Estimates for ideal, clean interfaces

Calculations on a Fm3̄m Ag(111)/P6₃mc ZnO(112̄0) stack with surrogate r²SCAN+rVV10 (remark: this method failed a lab check: work of separation) yield a work of separation of 1.1 J/m². With surrogate r²SCAN+rVV10, we obtain for a P6₃/mmc Ta₃AlC₂(0001)/I4/mmm Pr₂O₂Te(103) stack (remark: this method failed a lab check: work of separation) a work of separation of 1.9 J/m². With surrogate r²SCAN+rVV10, we obtain for a Fm3̄m CoSi₂(110)/P2₁2₁2₁ ZnO₂H₂(001) stack (remark: this method failed a lab check: work of separation) a work of separation of 1.3 J/m². With surrogate r²SCAN+rVV10, we obtain for a Fm3̄m SrCl₂(111)/F4̄3m GaSb(111)A stack a work of separation of 0.2 J/m².